Provenance: each value below was estimated by a machine-learned model emulating the named method, and none was calculated or measured. Some random noise has been added.

In the case of a film of Ni(111) on TaN-ended TaN(11-21) (ε-TaN structure) with O at 11.4 atoms per nm² at the interface (remark: not checked against measurements), the relaxed work of separation from ML-r2SCAN is 0.9 J/m2.
The relaxed separation work (lower of the values for leaving the impurity on the film or on the substrate) obtained with ML-r2SCAN+rVV10 for Re-ended rhenium diboride-type ReB2(0001) coated with Pt(001), with 2.3 Si atoms per square nanometre at the boundary (remark: this method has passed no lab check, and failed one on pairs that react) is 5.3 J/m².
With exchange and correlation described by ML-r2SCAN+rVV10, the work of adhesion (energy per area to part the interface into relaxed surfaces, leaving the impurity where the energy is lower) for TiN(001) bonded to C49-type TiSi2(001) with C at an areal density of 6.3 nm^-2 in between (remark: this method has passed no lab check, and failed one on pairs that react) is 1.2 J/m².
We consider a film of Sn(100) on Sc-ended ScB2(0001) (aluminium diboride structure) with Mg at an areal density of 11.7 nm^-2 at the interface (remark: not checked against measurements), for which the ML-r2SCAN relaxed adhesion energy (work per area to split the interface, minimized over which surface keeps the impurity) is 1.3 J/m².
Modelling the Nb(110)/Ta2C(01-11) (anti-CdI2 structure) interface with 4.6e14 atoms/cm² of F (remark: not checked against measurements) with ML-r2SCAN, one finds that the impurity-modified work of separation is about 1.6 J/m².
The entry for Sn(100) on LaGaO3(120) (orthorhombic perovskite structure) with 6.8e14 Cr atoms per square centimetre between them (remark: not checked against measurements) records the ML-r2SCAN separation energy per unit area (after relaxation, impurity kept on the side that minimizes the energy) as about 1.2 J/m2.
The separation energy per unit area (after relaxation, impurity kept on the side that minimizes the energy) obtained with ML-r2SCAN for a layer of Co(0001) on a substrate of TiC(110) (rock salt structure) with S at a coverage of 0.40 ML sandwiched between them (remark: not checked against measurements) is about 2.03 J/m2.
With exchange and correlation described by ML-r2SCAN, the work of separation (relaxed separated slabs minus the joined interface, per unit area, with the impurity on its preferred side) for the Nb(110)/FeB-type HfSi(210) stack with C impurities at 3.8e14 cm⁻² between the layers (remark: not checked against measurements) is 3.4 J/m².
Checked the ML-r2SCAN+rVV10 relaxed work of separation (cost per unit area of detaching the film, with the impurity on the more favourable face) for a layer of Mg(0001) on a substrate of V-ended A15-type V3Si(001) with Cl at 8.3 atoms per nm² sandwiched between them (remark: this method has passed no lab check, and failed one on pairs that react) and got 0.8 J/m².
Modelling Ti2N(111) (anti-rutile structure) coated with Mg(0001), with an amount of Cr equivalent to 1/3 ML at the boundary (remark: this method has passed no lab check, and failed one on pairs that react) with ML-r2SCAN+rVV10, one finds that the interfacial work of separation (both surfaces relaxed, impurity retained by the one that binds it more strongly) is 2.2 J/m².
Q: What is the ML-r2SCAN+rVV10 relaxed work of separation for TiN(001) deposited over 9.3 atoms of C per square nanometre on Al-ended 211 MAX-type Ti2AlC(0001) (remark: this method has passed no lab check, and failed one on pairs that react)? A: 0.24 J/m2.
ML-r2SCAN predicts the film-substrate work of separation (including relaxation, with the impurity remaining on the surface where it is more stable) for Cr(110)/VSi-ended A15-type V3Si(001) with S at 3.8 atoms per nm² between film and substrate (remark: not checked against measurements) to be 3.1 J/m2.
[ML-r2SCAN] The work of separation (relaxed, with the impurity staying on whichever surface gives the lower energy) for Nb(110) bonded to matlockite-type LaOCl(001) with F impurities at 5.9e14 cm⁻² in between (remark: not checked against measurements) is 0.5 J/m².
For a film of Bi(0001) on C49-type HfSi2(111) with 12.3 H atoms per square nanometre at the interface (remark: not checked against measurements), we find the ML-r2SCAN relaxed separation work (lower of the values for leaving the impurity on the film or on the substrate) to be 0.1 J/m2.
